A fitted model's guesses for possibly hypothetical materials (not calculations).

When As2BaSn [P-6] is calculated with ML-r2SCAN+rVV10, the vibrational free energy (600 K) is -215 meV/atom.
When La2O2Rb2SeTe [P4mm] is calculated with ML-DFT (r2SCAN), the size of hydrostatic d is 1.98 pC/N.
When As6CrO24Ti3 [R3] is calculated with ML-hybrid DFT (HSE06), the predicted band gap with spin-orbit coupling is 2.45 eV.
When AuCrZn6 [P4/mmm] is calculated with ML-DFT (r2SCAN), the largest spin moment within a sphere is 3.43 μB.